compound, space group, system, theory, remark, result
rhenium monosilicide/diamond(100) Schottky junction, -, -, ML-r2SCAN, -, energy per unit interface area 4.04 J/m2
Hf2SiB, I41md, -, ML-r2SCAN, -, orientation-averaged linear expansion coefficient α(300 K) 6.5 10⁻⁶/K
"crystalline AlMo/amorphous zirconia interface, with 2 interfacial O atoms per nm²", -, -, ML-r2SCAN, a learned potential made the glass; this method failed a lab check, effective work function 3.84 eV
Mn2GeSe3, Cc, at 300 K, ML-r2SCAN, -, lattice thermal conductivity κ_pure of isotopically pure material 1.38 W/m·K
LuOI bilayer, -, -, ML-r2SCAN+rVV10, this method failed a lab check, work of adhesion (Wad) 0.265 J/m2
hexagonal YW₂N₃, P6₃/mmc, (10-10) slab, ML-r2SCAN, -, electron work function 3.37 eV
monoclinic Fe₃InO₆, Cm, "neutral O monovacancy (V_O), oxygen chemical potential at its upper limit", ML-r2SCAN+U, -, defect formation energy 3.47 eV
non-crystalline Hf₉₃Sb₇, -, -, ML-r2SCAN+rVV10, a learned potential made the glass, formation energy per atom (E_form) 0.02 eV/atom
tetragonal La₂MoO₆, I4₁/acd, "O-site Cl (Cl_O), at the defect's most favorable μ limit", ML-r2SCAN with HSE06 band edges, further charges may be stable, formation energy (EF = Eg/2) 1.08 eV
Cmcm ZrSi2(010) on I4/mmm Sr4P2O(001), -, -, ML-r2SCAN+rVV10, this method failed a lab check, ideal work of separation (W_sep) 1.31 J/m2
rhombohedral FrAcSe₂, R-3m, H at an interstitial site (Hᵢ), ML-r2SCAN+rVV10 with HSE06 band edges, further charges may be stable, ε(+/0) − Ev 1.77 eV
HfCu/amorphous zirconia interface, -, -, ML-r2SCAN, a learned potential made the glass; this method failed a lab check, effective work function 3.74 eV
monoclinic scandium tantalate (ScTaO₄), P2/c, "Ta monovacancy (V_Ta), at the defect's most favorable μ limit", ML-r2SCAN with HSE06 band edges, further charges may be stable, formation energy (EF = Eg/2) 5.90 eV
orthorhombic PrO(NO₃), Pnma, -, ML-r2SCAN, -, electron effective mass m* 6.5 m_e
tetragonal CsYH₄, P4/nbm, -, ML-r2SCAN, -, formation enthalpy -0.47 eV/atom
Hf₀.₆₁Na₀.₃₄Al₀.₀₅OxNy glass (N/(N+O) = 0.38), -, -, ML-r2SCAN with HSE06's shift, a learned potential made the glass; this method failed a lab check, predicted Tauc band gap 3.55 eV
C18H26, P-1, Sb on H's site, ML-r2SCAN with HSE06 band edges, further charges may be stable, ε(+/0) − Ev 1.18 eV
trigonal PbPdCr₂O₈, P-3, -, ML-r2SCAN, -, effective hole mass 3.3 m_e
amorphous Ni61Al39, -, -, ML-r2SCAN, a learned potential made the glass, density ρ 6.54 g/cm³
germanium(110) on top of titanium dioxide (101) [P4₂/mnm], -, -, ML-r2SCAN+rVV10 with HSE06 band edges, -, valence-band offset (film minus the substrate) 2.90 eV
triclinic In₈Ta₆O₂₇F, P1, -, ML-r2SCAN, -, B0 179 GPa
amorphous Hf₀.₇Zr₀.₃O₂/4H-SiC heterojunction, -, -, ML-r2SCAN with hybrid band edges, a learned potential made the glass; this method failed a lab check, conduction-band offset (insulator minus the semiconductor) 0.70 eV
amorphous SiO₂/HfO₂ gate stack with 75% Pr–25% Ga oxide dipole layer, -, -, ML-r2SCAN, a learned potential made the glass; this method failed a lab check; the HfO2 is largely crystalline, Vth change -0.487 V
InP/AlSb on ZnTe(001), -, -, ML-HSE06 + spin-orbit coupling, this method failed a lab check, valence-band offset (first layer minus the second layer) -0.59 eV
orthorhombic BaGd₂Se₄, Pnma, -, ML-r2SCAN+rVV10, -, formation enthalpy -2.31 eV/atom
tetragonal ZrYAl, I4/mmm, -, ML-PBEsol, -, predicted band gap Eg 0.00 eV
"InGaP (68.75% In)/InGaP (81.25% In) heterostructure, pseudomorphic on GaAs(001)", -, -, ML-HSE06 + spin-orbit coupling, this method failed a lab check, valence-band offset (first layer minus the second layer) -0.04 eV
rhombohedral Ag₆TeSe₄ICl, R3, -, ML-r2SCAN, -, B0 34.2 GPa
cubic Rb₆CaF₈, Fm-3m, -, ML-r2SCAN, -, effective hole mass 9.9 m_e
rhombohedral N₅₃O, R3m, (01-12) slab, ML-r2SCAN, -, electron work function 5.83 eV
orthorhombic SiS₂O₄, Ima2, -, ML-r2SCAN+U and HSE06, -, static εr 4.29
non-crystalline Co₂₄Fe₃₃Ga₁₈Y₂₅, -, -, ML-r2SCAN, a learned potential made the glass, formation energy per atom (E_form) -0.07 eV/atom